A fitted model's guesses for known or invented materials.

ML-r²SCAN+rVV10 predicts that a-Al0.48H0.2C0.18N0.14 (2.523 g/cm3) (remark: a learned potential made the glass) has a Young's modulus of elasticity of 206 GPa.
ML-DFT (r2SCAN) gives amorphous Fe68B11Al12Cr9 (remark: a learned potential made the glass; the modulus is about 15% above a fully relaxed glass's) a Young's modulus of elasticity of 146 GPa.
ML-r²SCAN+rVV10 predicts that a-Te0.7Se0.15Ge0.11S0.04 (remark: a learned potential made the glass) has a Young's modulus of elasticity of 18 GPa.
ML-r²SCAN+rVV10 predicts that a-Ta0.51Al0.33Ba0.16O1.93 (remark: a learned potential made the glass) has a Young's modulus of elasticity of 85 GPa.
ML-r²SCAN+rVV10 gives amorphous tantalum hafnium aluminum oxynitride (Hf/(Ta+Hf+Al) = 0.29, Al/(Ta+Hf+Al) = 0.09, N/(N+O) = 0.46) (remark: a learned potential made the glass) a Young's modulus of elasticity of 150 GPa.
ML-r²SCAN+rVV10 gives a-Si0.78B0.17Zr0.05O1.92 (remark: a learned potential made the glass) a Young's modulus of elasticity of 56 GPa.
ML-r²SCAN+rVV10 gives a-La0.66H0.25C0.09 (2.174 g/cm3) (remark: a learned potential made the glass) a Young's modulus of elasticity of 41 GPa.
ML-r²SCAN+rVV10 gives amorphous silicon-boron-carbon-hydrogen (57 at.% Si, 14 at.% B, 20 at.% C and 9 at.% H, 2.690 g/cm3) (remark: a learned potential made the glass) a Young's modulus of elasticity of 183 GPa.
ML-r²SCAN+rVV10 gives amorphous boron aluminum calcium silicon oxynitride (Al/(B+Al+Ca+Si) = 0.23, Ca/(B+Al+Ca+Si) = 0.18, Si/(B+Al+Ca+Si) = 0.05, N/(N+O) = 0.39) (remark: a learned potential made the glass) a Young's modulus of elasticity of 87 GPa.
ML-r²SCAN+rVV10 gives a-P0.53Ca0.47O1.8 (remark: a learned potential made the glass) a Young's modulus of elasticity of 58 GPa.
ML-DFT (r2SCAN) predicts that Co0.49B0.33Nb0.18 amorphous alloy (remark: a learned potential made the glass; the modulus is about 15% above a fully relaxed glass's) has a Young's modulus of elasticity of 219 GPa.
ML-r²SCAN+rVV10 gives a-Bi0.46Ti0.2Nb0.19Ta0.15O1.94 (remark: a learned potential made the glass) a Young's modulus of elasticity of 69 GPa.
ML-r²SCAN+rVV10 predicts that amorphous Y64Hf25Sr11 oxide (remark: a learned potential made the glass) has a Young's modulus of elasticity of 110 GPa.
ML-DFT (r2SCAN) gives amorphous Fe72Ti12Co10Nb6 (remark: a learned potential made the glass; the modulus is about 15% above a fully relaxed glass's) a Young's modulus of elasticity of 139 GPa.
ML-r²SCAN+rVV10 gives amorphous Hf62Al23La15 oxide (remark: a learned potential made the glass) a Young's modulus of elasticity of 134 GPa.
ML-r²SCAN+rVV10 predicts that amorphous Ge16As35Se21S28 (remark: a learned potential made the glass) has a Young's modulus of elasticity of 18 GPa.
ML-r²SCAN+rVV10 gives a-Sn0.64Zn0.21In0.15Ox (remark: a learned potential made the glass) a Young's modulus of elasticity of 121 GPa.
ML-r²SCAN+rVV10 predicts that a-Zn0.58P0.17Sn0.15Ga0.1O1.46 (remark: a learned potential made the glass) has a Young's modulus of elasticity of 92 GPa.
ML-r²SCAN+rVV10 predicts that amorphous Hf73Ni27 oxide (remark: a learned potential made the glass) has a Young's modulus of elasticity of 143 GPa.
ML-r²SCAN+rVV10 gives a-Hf0.63Si0.28Y0.09O1.96 (remark: a learned potential made the glass) a Young's modulus of elasticity of 118 GPa.
ML-r²SCAN+rVV10 gives a-Ti0.71Hf0.15W0.14O2.14 (remark: a learned potential made the glass) a Young's modulus of elasticity of 107 GPa.
ML-r²SCAN+rVV10 gives a-Hf0.82Al0.12Ti0.06O1.94 (remark: a learned potential made the glass) a Young's modulus of elasticity of 150 GPa.
ML-r²SCAN+rVV10 predicts that amorphous Bi51Ni44Zr5 oxide (remark: a learned potential made the glass) has a Young's modulus of elasticity of 58 GPa.
ML-r²SCAN+rVV10 gives a-Si0.61Ge0.27In0.07Sb0.05 (remark: a learned potential made the glass) a Young's modulus of elasticity of 90 GPa.